Properties predicted by machine learning for possibly hypothetical materials.

At the ML-r²SCAN+rVV10 level, PbCl$_2$(001) (Pnma) covered by Ir$_2$Si(001) (Pnma), coincidence cell 4 (remark: this method failed a lab check) shows a work of separation W$_{sep}$ of 0.77 J m⁻².